1. NiSnF<sub>6</sub> (space group #67): ML-r²SCAN with spin–orbit coupling valence-band spin splitting Δ<sub>v</sub> 0.00 meV
2. BaZrF6 (space group R-3): ML-r²SCAN with spin–orbit coupling valence-band spin splitting Δ<sub>v</sub> 0.00 meV
3. C<sub>9</sub>H<sub>19</sub>NO<sub>7</sub> (space group #1): ML-r²SCAN with spin–orbit coupling valence-band spin splitting Δ<sub>v</sub> 0.02 meV
4. Sr<sub>2</sub>AgYS<sub>4</sub> (space group #14): ML-r²SCAN with spin–orbit coupling valence-band spin splitting Δ<sub>v</sub> 0.00 meV
5. La<sub>2</sub>Bi<sub>6</sub>S<sub>3</sub>O<sub>3</sub>F<sub>12</sub> (space group #84): ML-r²SCAN with spin–orbit coupling valence-band spin splitting Δ<sub>v</sub> 0.00 meV
6. Se18H16Te2 (space group P-1): ML-r²SCAN with spin–orbit coupling valence-band spin splitting Δ<sub>v</sub> 0.00 meV
7. CsLaIn2Cl6 (space group R3): ML-r²SCAN with spin–orbit coupling valence-band spin splitting Δ<sub>v</sub> 1.57 meV
8. Ba<sub>2</sub>Zn<sub>2</sub>P<sub>2</sub>S (space group #12): ML-r²SCAN with spin–orbit coupling valence-band spin splitting Δ<sub>v</sub> 0.00 meV
9. Cs<sub>2</sub>MgGeS<sub>4</sub> (space group #70): ML-r²SCAN with spin–orbit coupling valence-band spin splitting Δ<sub>v</sub> 0.00 meV
10. K2GeP4O13 (space group P-1): ML-r²SCAN with spin–orbit coupling valence-band spin splitting Δ<sub>v</sub> 0.00 meV
11. CsZnIF<sub>2</sub> (space group #63): ML-r²SCAN with spin–orbit coupling valence-band spin splitting Δ<sub>v</sub> 0.00 meV
12. CuTaN<sub>2</sub> (copper tantalum nitride) (space group #166): ML-r²SCAN with spin–orbit coupling valence-band spin splitting Δ<sub>v</sub> 0.00 meV